{"formula": "indium formate (C₃H₃InO₆)", "sg": "P6₃", "case": "(101̄0) surface plane", "xc": "ML-r2SCAN+rVV10", "surface energy per unit area [J/m^2]": 0.44}
{"formula": "hexagonal Pm(0001) on a hexagonal Ru(101̄0) substrate", "xc": "ML-r2SCAN+rVV10", "remark": "this method failed a lab check", "work of separation [J/m^2]": 4.12}